{"formula": "amorphous SiO2/HfO2 with an oxide layer of 75% La and 25% Ca", "xc": "ML-r²SCAN", "remark": "a learned potential made the glass; this method failed a lab check; the HfO2 is largely crystalline", "threshold shift [V]": -0.736}
{"formula": "amorphous SiO2/HfO2 with an oxide layer of 75% Ag and 25% U", "xc": "ML-r²SCAN", "remark": "a learned potential made the glass; this method failed a lab check; the HfO2 is largely crystalline", "threshold shift [V]": -0.714}
{"formula": "amorphous SiO2/HfO2 with an oxide layer of Th", "xc": "ML-r²SCAN", "remark": "a learned potential made the glass; this method failed a lab check; the HfO2 is largely crystalline", "threshold shift [V]": -0.413}
{"formula": "amorphous SiO2/HfO2 with an oxide layer of 75% Ca and 25% Ba", "xc": "ML-r²SCAN", "remark": "a learned potential made the glass; this method failed a lab check; the HfO2 is largely crystalline", "threshold shift [V]": -1.045}
{"formula": "a-SiO₂/a-HfO₂ interface with TiO_x interlayer", "xc": "ML-r²SCAN", "remark": "a learned potential made the glass; this method failed a lab check; the HfO2 is largely crystalline", "threshold shift [V]": -0.090}
{"formula": "a-SiO₂/a-HfO₂ interface with B–Eu oxide interlayer (cation ratio 50:50)", "xc": "ML-r²SCAN", "remark": "a learned potential made the glass; this method failed a lab check; the HfO2 is largely crystalline", "threshold shift [V]": -0.340}
{"formula": "amorphous SiO2/HfO2 with an oxide layer of 75% Zr and 25% La", "xc": "ML-r²SCAN", "remark": "a learned potential made the glass; this method failed a lab check; the HfO2 is largely crystalline", "threshold shift [V]": -0.257}
{"formula": "a-SiO₂/a-HfO₂ interface with Pa–Ta oxide interlayer (cation ratio 75:25)", "xc": "ML-r²SCAN", "remark": "a learned potential made the glass; this method failed a lab check; the HfO2 is largely crystalline", "threshold shift [V]": -0.207}
{"formula": "a-SiO₂/a-HfO₂ interface with Nb–Ta oxide interlayer (cation ratio 50:50)", "xc": "ML-r²SCAN", "remark": "a learned potential made the glass; this method failed a lab check; the HfO2 is largely crystalline", "threshold shift [V]": -0.224}
{"formula": "a-SiO₂/a-HfO₂ interface with Sm–Lu oxide interlayer (cation ratio 75:25)", "xc": "ML-r²SCAN", "remark": "a learned potential made the glass; this method failed a lab check; the HfO2 is largely crystalline", "threshold shift [V]": -0.431}
{"formula": "a-SiO₂/a-HfO₂ interface with Al–Bi oxide interlayer (cation ratio 75:25)", "xc": "ML-r²SCAN", "remark": "a learned potential made the glass; this method failed a lab check; the HfO2 is largely crystalline", "threshold shift [V]": -0.133}
{"formula": "a-SiO₂/a-HfO₂ interface with NbO_x interlayer (Nb dose 10.9×10¹⁴ cm⁻²)", "xc": "ML-r²SCAN", "remark": "a learned potential made the glass; this method failed a lab check; the HfO2 is largely crystalline", "threshold shift [V]": -0.238}